formula, method, remark, effective work function [eV]
"a-HfO2–crystalline CuTa interface, with 4.5 O/nm² at the interface", ML-DFT-r2SCAN, a learned potential made the glass; this method failed a lab check, 4.2
a-HfSiO4–Co3Ir interface, ML-DFT-r2SCAN, a learned potential made the glass; this method failed a lab check, 4.6